These notes report only estimates from a machine-learned model of what the named methods would give, not calculations or measurements. Some random noise has been added.

The surrogate r2SCAN number for the separation energy per unit area (after relaxation, impurity kept on the side that minimizes the energy) of Al(001) in contact with Al-ended AlB2(0001) (aluminium diboride structure) across an interface containing Mn at 9.7 atoms per nm² (remark: not checked against measurements) is 3.4 J/m2.
Surrogate HSE06 puts the interstitial trapping energy (energy before capture minus energy after, neutral charge states throughout) for a vacant site bordered by four In in substitutional positions in silicon after capturing the Al_i defect at about 1.55 eV.
For one vanadium atom in an interstitial position next to the Co_i defect in BAs, the neutral-state binding energy expected from surrogate HSE06 is about 0.7 eV.
Applied to one Cu atom in place of a host Ce atom and a single Zn atom replacing Ce side by side in fluorite CeO2, surrogate HSE06 gives the neutral-pair binding energy (positive when the pair is more stable than its separate neutral parts) as about 1.1 eV.
Using surrogate HSE06, we find that the defect-pair binding energy (all species neutral, positive for attraction) for the P_O substitutional defect and F at a site normally held by O side by side in ZnO (P63mc) is 1.7 eV.
Density functional theory with surrogate HSE06 puts the incremental interstitial binding energy for silicon containing an extra Pd atom between lattice sites attached to the dopant-decorated vacancy Ge4V (remark: all defects neutral) at 3.41 eV.
The relaxed separation energy per unit area that surrogate r2SCAN+rVV10 assigns to TiN(001) in contact with LaPO4(010) (monazite structure) across an interface containing a sheet density of 5.8e14 S atoms per cm² (remark: this method failed a lab check: a work of adhesion's change between two substrates) is about 0.4 J/m².
The value we adopt for the surrogate HSE06 pair binding energy (energy of the isolated neutral defects minus that of the neutral pair) of a single Te atom replacing Si as a nearest neighbour of an extra Cu atom between lattice sites in silicon is 0.3 eV.
Property: interfacial work of separation (both surfaces relaxed, impurity retained by the one that binds it more strongly); system: the Nb(110)/GaN(10-10) (wurtzite structure) boundary decorated with O at a coverage of 0.89 ML (remark: this method failed its lab check); surrogate r2SCAN+rVV10 value: 1.70 J/m².
Result for Au(111) on O-ended delafossite-type PtCoO2(0001) with B at a dose of 8.3e14 cm^-2 trapped beneath the film (remark: not checked against measurements), surrogate r2SCAN level, relaxed work of separation: 1.36 J/m².
System: a pair of adjacent defects in ZnTe comprising Bi occupying one Zn site and B substituting for Zn; functional: surrogate HSE06; defect binding energy (pair and separate parts all uncharged, positive means bound): 0.6 eV.
Method: surrogate r2SCAN; property: relaxed separation work (lower of the values for leaving the impurity on the film or on the substrate); structure: Sn(100) in contact with rock salt-type VC(110) across an interface containing H at 2/3 monolayer coverage (remark: not checked against measurements); value: about 0.7 J/m2.
The surrogate r2SCAN functional places the work of separation (relaxed, with the impurity staying on whichever surface gives the lower energy) for Ni(111)/rutile-type IrO2(110) with Si impurities at 7.5e14 cm⁻² between film and substrate (remark: not checked against measurements) at about 3.1 J/m².
In this work, the separation energy per unit area (after relaxation, impurity kept on the side that minimizes the energy) for the Ta(110)/Ti-ended Ti5Si3(0001) (Mn5Si3 structure) boundary decorated with 3.5 atoms of C per square nanometre (remark: not checked against measurements) at the surrogate r2SCAN level is 3.1 J/m².
In this work, the interface segregation energy (lowest-energy interface site minus semiconductor bulk site) for the TaC/Si(110) heterointerface hosting one Li atom in an interstitial position (remark: an idealized interface) at the surrogate r2SCAN level is about -0.6 eV.
For reference, the surrogate HSE06 neutral binding energy (referenced to the two isolated neutral defects, positive if pairing is favoured) for a pair of adjacent defects in SrTiO3 comprising one As atom in place of a host O atom and S on the O sublattice is about 1.29 eV.
For the association energy (energy released on pairing, with all species neutral) for the nearest-neighbour configuration of substitutional Pd on the Ge site and the W interstitial in Ge (Fd-3m), the surrogate HSE06 value is 1.9 eV.
Method: surrogate HSE06; property: binding energy (separated minus paired, all defects neutral); structure: interstitial Ni taken up by an empty Ga lattice site in GaP; value: 4.6 eV.
